Estimated by a model fitted to DFT

formula  symmetry  case  theory  result
silicon (Si)  -  vanadium at an interstitial site neighboring a Ti substitutional  ML-HSE06  complex binding energy (positive if bound) for EF = Ev + Eg/2 0.46 eV
wurtzite GaN  -  1NN complex of the Ga_i defect with an interstitial H atom  estimated HSE06  binding energy (positive if they attract) (between neutral defects) 2.5 eV
HfZrO4  Pc  one Cr atom in an interstitial position immediately neighbouring a single La atom replacing Hf, an ordered alloy  ML-predicted HSE06  binding energy, neutral complex from neutral partners 3.5 eV
monoclinic HfO2  -  nearest-neighbor pair of a F_O substitution and a C atom occupying a Hf site  surrogate HSE06  binding energy associated with C_Hf(-2) + F_O(+1) → C_Hf–F_O(-1) 1.13 eV
β-Si3N4  -  Mn on Si's site next to a vacancy of Si  ML-HSE06  association energy for Mn_Si(+1) + v_Si(0) → Mn_Si–v_Si(+1) 0.94 eV
InGaZnO4  P2/m  nearest-neighbour configuration of a single Fe atom replacing Ga and a single Sn atom replacing Zn, an ordered alloy  ML-estimated HSE06  association energy for Fe_Ga(0) + Sn_Zn(+2) → Fe_Ga–Sn_Zn(+2) 0.04 eV
zinc-blende SiC  -  gallium substituting for silicon beside a gallium atom occupying a carbon site  ML-predicted HSE06  binding energy with pair and constituents neutral 1.41 eV
rock-salt MgO  -  Fe_Mg-F_i complex  surrogate HSE06  binding energy (positive if they attract) (Fe_Mg(+1) + F_i(-1) → Fe_Mg–F_i(0)) 0.73 eV